Estimated by a model fitted to DFT

crystal  method  work of separation per unit area [J m⁻²]
InGaN2(100) [wurtzite (11-20)]/monoclinic Ga2O3(100) interface  ML-predicted r²SCAN+rVV10  0.7
Ta2C(01-11)/Os(0001) interface  ML-predicted r²SCAN+rVV10  4.9
Sc3InN(111)/CoSi2(111) interface  ML-predicted r²SCAN+rVV10  3.3
Tm(0001)/Ti2O3(0001) interface  ML-predicted r²SCAN+rVV10  2.9